Surrogate-model predictions (not first-principles results):

ML-r²SCAN gives orthorhombic La5Ta3Nb2O20 (space group Pmmn, no. 59) an average electron effective mass of 1.78 mₑ. ML-r²SCAN gives a dilute Sr solute in W (space group Pm-3n) a heat of solution ΔH_sol from the pure element of 6.52 eV. ML-DD-RSH-CAM gives Te on Br's site in CsCdBr3 (space group P63/mmc) (remark: further charges may be stable) a (1+/0) CTL above the VBM of 2.48 eV. ML-r²SCAN predicts that amorphous Al75Zr17Co8 oxide (remark: a learned potential made the glass) has a static relative permittivity of 11.4.